Formula; Space group; Case; Theory; Remark; Result
Ca9Y4B18Rh27; I-43d; -; ML-r²SCAN; -; plasma energy 2.31 eV
Si₂(CN₂)N₂; Aea2; As at the Si position; ML-HSE; further charges may be stable; (0/+) level relative to the valence band maximum 2.66 eV
germanium-antimony-tellurium-selenium glass (18 at.% Ge, 5 at.% Sb, 40 at.% Te and 37 at.% Se); -; -; ML-r2SCAN+rVV10; a learned potential made the glass; density ρ 4.96 g/cc
YHfSb; P4/nmm; -; ML-r²SCAN; -; estimated electronic band gap 0.00 eV
W₆Cu₂₃; P1; -; ML-r²SCAN; -; estimated electronic band gap 0.00 eV
In₀.₆₂₅Al₀.₀₆₂₅Ga₀.₃₁₂₅P/In₀.₃₁₂₅Al₀.₆₈₇₅P heterojunction, strained to GaAs (001); -; -; ML-HSE06+SOC; this method failed a lab check; valence-band edge of the first layer above that of the second layer 0.33 eV
AsS5Cl; P1; -; ML-r2SCAN+rVV10; -; m_e* 1.33 m0
BaTiO₃/LaScO₃ heterojunction, strained to SrTiO₃ (001); -; -; an ML model of a dielectric-dependent hybrid+SOC; this method failed a lab check; conduction-band edge of the second layer above that of the first layer 2.81 eV
TaAs(103) on ZnCr₂O₄(110), coincidence cell 2; -; -; ML-r2SCAN+rVV10; this method failed a lab check; work of separation 1.46 J/m^2
Sn₃Re/a-HfO₂ stack; -; -; ML-r²SCAN; a learned potential made the glass; unrelaxed work of adhesion 0.41 J/m^2
β-Al₀.₇₅Ga₁.₂₅O₃/β-Al₀.₇₅In₀.₂₅GaO₃ heterojunction, strained to β-Ga₂O₃ (010); -; -; an ML model of a dielectric-dependent hybrid+SOC; this method failed a lab check; conduction-band edge of the second layer above that of the first layer -0.26 eV
Ho2GeI2; R-3m; -; ML-HSE06+D3; 4f levels left out; estimated electronic band gap 0.45 eV
SrK₂V₄O₁₂; P4/nbm; (K_Sr + Sr_K) defect complex, charge: 0; ML-r²SCAN; -; site-exchange energy for two neighboring atoms 1.27 eV
PdAs2O6; Pmna; (001) surface, from the bulk band edges; ML-HSE; -; E_vac − E_VBM 8.74 eV
crystalline Sn3V on amorphous ZrO2; -; -; ML-r²SCAN; "a learned potential made the glass; this method failed a lab check"; effective work function of the metal on the dielectric 4.10 eV
arsenic-tellurium-selenium glass (13 at.% As, 21 at.% Te and 66 at.% Se); -; -; an ML model of a learned potential; -; density ρ 4.59 g/cc
Mo(110) bonded to BaO-terminated BaZrO₃(001) (cubic perovskite type); -; -; ML-r2SCAN+rVV10 with HSE06 band edges; -; electron injection barrier 1.01 eV
Cs₃BiSe₃; P2₁3; -; ML-r²SCAN; -; estimated electronic band gap 2.49 eV
1L GaTe on a NbS₂ electrode; -; -; ML-r2SCAN+rVV10 with HSE06 band edges; this method failed a lab check; electron injection barrier 1.80 eV
In0.5Al0.0625Ga0.4375As/In0.8125Al0.1875As on InP(001); -; -; ML-HSE06+SOC; this method failed a lab check; valence-band edge of the first layer above that of the second layer -0.02 eV
Ba15RhPb2O18; R-3; -; ML-HSE; -; estimated electronic band gap 1.71 eV
GaAs₀.₁₂₅Sb₀.₈₇₅/InAs₀.₈₁₂₅P₀.₁₈₇₅ heterojunction, strained to In₀.₂₅Al₀.₇₅As (001); -; -; ML-HSE06+SOC; this method failed a lab check; valence-band edge of the first layer above that of the second layer 0.73 eV
SrZn₂P₂; I4/mmm; -; ML-r2SCAN+rVV10; -; isotopically pure average lattice thermal conductivity at 300 K (r2SCAN, BTE) 3.5 W m⁻¹ K⁻¹
AgMn2InTe4; I-42m; -; ML-r²SCAN; -; effective mass of holes 1.07 m0
K₂SiF₆(110)/hexagonal MoTe₂(0001); -; -; ML-r2SCAN+rVV10 with HSE06 band edges; -; valence-band edge of the film above that of the substrate -5.39 eV
Co2P5GaCr2; P4/mbm; Ga and Co on each other's sites, charge: 0; ML-r²SCAN; -; site-exchange energy for two neighboring atoms 2.04 eV
AgCd2GaS4; I-42m; In on Cd's site; ML-HSE; further charges may be stable; (0/+) level relative to the valence band maximum 2.10 eV
In0.625Al0.375As0.875P0.125/Hg0.5Cd0.5S on InP(001); -; -; ML-HSE06+SOC; this method failed a lab check; conduction-band edge of the second layer above that of the first layer -0.80 eV
BaB₂Se₆; Cmce; Br at the Se position; ML-r2SCAN with HSE06 band edges; further charges may be stable; (-/0) level relative to the valence band maximum 1.11 eV
Ba2Pb2Li2TaO8Cl; P4/mmm; -; ML-r²SCAN; -; effective mass of holes 1.06 m0
La₂Tm₂SiC₄; C2; -; ML-r2SCAN, quasi-harmonic to first order; -; direction-averaged linear expansion coefficient α_L(300 K) computed with the r2SCAN functional 6.9 10⁻⁶/K
Cu₂CdSiSeS₃; Cm; Cr at the Cu position; ML-DD-RSH-CAM; further charges may be stable; (0/+) level relative to the valence band maximum 1.68 eV